Surrogate-model predictions for known or invented materials (not first-principles results).

Calculations on Al1 B2 Bi1 O6 (P-31c) (T = 300 K) with ML-r2SCAN yield a κ_lat without phonon-isotope scattering of 6.4 W/m·K.
With ML-r2SCAN, we obtain for Br1 P1 Zn2 (I-42d) a Tr(κL)/3 of the isotopically pure material at 300 K (BTE, r2SCAN functional) of 1.09 W/m·K.
Calculations on Ga1 K1 Mg1 O3 (Imm2) (temperature: 300) with ML-r2SCAN yield a Tr(κL)/3 of the isotopically pure material at 300 K (BTE, r2SCAN functional) of 5.7 W/m·K.
Calculations on TiSn3O8 (Pmn21) with ML-r2SCAN yield a Tr(κL)/3 of the isotopically pure material at 300 K (BTE, r2SCAN functional) of 20.1 W/m·K.
With ML-r2SCAN, we obtain for Li3Ti5Si3Ge2Ir5Ru (F-43m) (at 300 K) a κ_lat without phonon-isotope scattering of 12.0 W/m·K.
With ML-r2SCAN, we obtain for O6 Sn1 Ti2 (P-31m) a Tr(κL)/3 of the isotopically pure material at 300 K (BTE, r2SCAN functional) of 8.5 W/m·K.
Calculations on Cd1 Cl1 H1 (P21/c) with ML-r2SCAN yield a Tr(κL)/3 of the isotopically pure material at 300 K (BTE, r2SCAN functional) of 1.00 W/m·K.
Calculations on As1 Ga1 O11 Pm2 Ti2 (Pna21) (temperature: 300) with ML-r2SCAN yield a Tr(κL)/3 of the isotopically pure material at 300 K (BTE, r2SCAN functional) of 4.0 W/m·K.
Calculations on I6 K12 Nb5 O33 V7 (P-1) (temperature: 300) with ML-r2SCAN yield a Tr(κL)/3 of the isotopically pure material at 300 K (BTE, r2SCAN functional) of 0.68 W/m·K.
With ML-r2SCAN, we obtain for Ca3 F8 Sr1 (I4/mmm) (T = 300 K) a κ_lat without phonon-isotope scattering of 5.7 W/m·K.
Calculations on K2 La1 Te4 Y1 (P2/m) with ML-r2SCAN+rVV10 yield a Tr(κL)/3 of the isotopically pure material at 300 K (BTE, r2SCAN functional) of 2.39 W/m·K.
Calculations on Cu2 S1 Se2 Si1 (Cmc21) (T = 300 K) with ML-r2SCAN yield a κ_lat without phonon-isotope scattering of 4.3 W/m·K.
With ML-r2SCAN, we obtain for KZnCuTeS (P-1) (temperature: 300) a Tr(κL)/3 of the isotopically pure material at 300 K (BTE, r2SCAN functional) of 0.91 W/m·K.
Calculations on Cr2 O4 Sr1 (Fd-3m) (T = 300 K) with ML-r2SCAN+U yield a κ_lat without phonon-isotope scattering of 10.2 W/m·K.
Calculations on InMnF4 (I4/mcm) (at 300 K) with ML-r2SCAN yield a κ_lat without phonon-isotope scattering of 1.39 W/m·K.
With ML-r2SCAN+rVV10, we obtain for Ca2 Sb2 Zn1 (Cmc21) (T = 300 K) a κ_lat without phonon-isotope scattering of 1.51 W/m·K.